Estimates, from a fitted model

Each compound, then its ML-estimated static permittivity
MoMgCa₂O₆ | 19.7
Ni0.01Mg0.99F2 | 5.00
Ba₀.₅₆Sr₀.₄₄SnO₃ | 19.4
TaHfYS₆ | 28.2
AgK₃Se₂ | 6.8
Sr1.96Ca0.04CoSi2O7 | 8.6
Zn(SbTe3)2 | 41.9
KBa₄O₁₂P₃ | 11.6
Cd₃KS₂FO₉ | 9.5
AgTa0.45Nb0.55O3 | 402
Dy₁.₈₈Ho₀.₁₂O₃ | 12.6
PbZr₀.₅₉Ti₀.₄₁O₃ | 246
Ba₀.₆₃Ca₀.₃₇ZrO₃ (I4/mcm) | 47.0
Mg₂SiS₄ | 8.9
MoAgKO₄ | 7.7
Mo₂CaBaO₈ (I4₁/a) | 9.8
AgTa₀.₃₅Nb₀.₆₅O₃ | 364
Fe2.29Ti0.71S4 (Fd-3m) | 27.7
LaO₂ | 16.4
NdAg5Se2O8 | 12.1
CuMnHo₂O₆ | 17.4
copper titanate (Pm-3m) | 66
Cd4AlB3O10 | 10.0
Nb0.6Y0.4VO4 | 21.8